Estimates for ideal, clean interfaces

a Tc (0001)/Pd₂Ge (101̄0) stack was studied in ML-r2SCAN+rVV10, where its work of separation per unit area equals 3.58 J/m².
Within ML-r2SCAN+rVV10, a HfSiS (001)/Ca₂Ge (001) stack (remark: this method failed a lab check: work of separation) is found to have a work of separation per unit area of 0.76 J/m².
Fm-3m Rh(100) on P63/mmc Pt2Si3(0001) was studied in ML-r2SCAN+rVV10, where its work of separation per unit area equals 4.64 J/m².
Within ML-r2SCAN+rVV10, I4/mcm TiSb2(101) on P-3m1 PtSe2(0001) is found to have a work of separation per unit area of 0.65 J/m².
Within ML-r2SCAN+rVV10, an AlTi₄N₃ (0001)/Ge₂As₂Te₅ (0001) stack (remark: this method failed a lab check: work of separation) is found to have a work of separation per unit area of 2.41 J/m².
Within ML-r2SCAN+rVV10, a cubic GeTe (110)/Pb₂O₃ (101̄) stack is found to have a work of separation per unit area of 1.26 J/m².
Within ML-r2SCAN+rVV10, a V₃B₂ (100)/ZnAl₂Te₄ (100) stack (remark: this method failed a lab check: work of separation) is found to have a work of separation per unit area of 1.92 J/m².
Within ML-r2SCAN+rVV10, Rh(001) on NaTaO3(120) (orthorhombic perovskite structure) (remark: this method failed a lab check: a work of adhesion's change between two substrates) is found to have an interface separation energy of 1.3 J/m².